Wherever a method is named below, the value is a machine-learned estimate of what it would give, not a calculation or measurement. Some random noise has been added.

Within ML-DFT-r2SCAN, the dopant segregation energy (positive if the dopant prefers the semiconductor interior to every interface site) for Se substituting for Si at the buried interface of Mo3Ga-covered Si(110) (remark: an idealized interface) comes to -2.68 eV.
Next is Si substituting for Ge at the junction of Yb (fcc) and Ge(111) (remark: an idealized interface), where ML-DFT-r2SCAN puts the segregation energy (minimum dopant energy over interface sites minus its energy within the semiconductor) at about 0.3 eV.
Within ML-DFT-r2SCAN, the segregation energy (dopant energy at the best interface site minus that inside the semiconductor) for substitutional C on the Ge site at the interface of NiGa on Ge(100) (remark: an idealized interface) comes to about -0.3 eV.
The ML-DFT-r2SCAN segregation energy (negative when the best interface site is more stable than a site inside the semiconductor) for substitutional Sn in the interfacial region of Ir2Si/Si(111) (remark: an idealized interface) is -0.3 eV.
Based on ML-DFT-r2SCAN, the interfacial dopant segregation energy for a single Na interstitial at the Si(100) face beneath a layer of amorphous Sc0.8Y0.2O1.5 (remark: an idealized interface; a learned potential made the glass) is estimated at -3.11 eV.
In the ML-DFT-r2SCAN description of substitutional N on the Ge site at the junction of Y and Ge(111) (remark: an idealized interface), the dopant segregation energy (positive if the dopant prefers the semiconductor interior to every interface site) is -4.1 eV.
At the ML-DFT-r2SCAN level, the segregation energy per atom (most stable interface position minus a position inside the semiconductor) for interstitial Mn at the Si(100) face beneath a layer of MgIn (relaxed from COD 1538230) (remark: an idealized interface) is -2.1 eV.
For reference, the ML-DFT-r2SCAN segregation energy (best interface site versus semiconductor bulk, negative values favour pile-up) for one vanadium atom in an interstitial position at the junction of amorphous Zr0.8Sc0.2O1.9 and Ge(100) (remark: an idealized interface; a learned potential made the glass) is -2.61 eV.
Estimated interfacial segregation energy (energy at the preferred interface site, taking the semiconductor interior as zero) for the Zn_Ge substitutional defect sitting between the Pt2Ge (Fe2P type) film and the Ge(100) surface (remark: an idealized interface) (ML-DFT-r2SCAN): -0.65 eV.
With exchange and correlation described by ML-DFT-r2SCAN, the segregation energy per atom (most stable interface position minus a position inside the semiconductor) for substitutional Mg at the interface between Er5Si3 (Mn5Si3 type) and Si(111) (remark: an idealized interface) is about -2.71 eV.
For the best-site segregation energy for a single Mn interstitial located at the Ge(110)/Ni2Ge boundary (remark: an idealized interface), the ML-DFT-r2SCAN value is -2.67 eV.
Entry for interstitial Ta located at the Si(100)/amorphous Sc0.6La0.4O1.5 boundary (remark: an idealized interface; a learned potential made the glass): ML-DFT-r2SCAN best-site segregation energy (interface minus semiconductor interior) = -3.0 eV.
For the VSi2/Ge(111) interface with Bi at a site normally held by Ge (remark: an idealized interface), we find the ML-DFT-r2SCAN solute segregation energy (energy with the dopant at its preferred interface site less that with it in the semiconductor) to be about -1.1 eV.
